Estimated by a model fitted to DFT

compound  theory  work of separation W_sep [J m⁻²]
tetragonal Li₂CN₂(101) covered by tetragonal Bi₂O₂Te(101)  ML-predicted r2SCAN+rVV10  0.4
I4/mcm Ta2Ni(211) on Fm-3m Al(110)  ML-predicted r2SCAN+rVV10  4.5
tetragonal PbF₄(001) covered by cubic NaBr(100)  ML-predicted r2SCAN+rVV10  0.5
Cmcm SrSn(010) on Fddd TiGe2(010)  ML-predicted r2SCAN+rVV10  1